Within ML-r2SCAN, the (231) facet of tetragonal ScY$_{4}$GaS$_{4}$ [I4/m] is found to have a work function of 2.81 eV.